# Output of a DFT surrogate for possibly hypothetical materials (not simulated directly)

monoclinic P12H18N4 [P2_1/c, monoclinic] was studied in ML-DFT-HSE06, where its predicted band gap equals 3.58 eV.
orthorhombic Sr3AsPPd [Pnma, orthorhombic] was studied in ML-DFT-HSE06, where its predicted band gap equals 0.91 eV.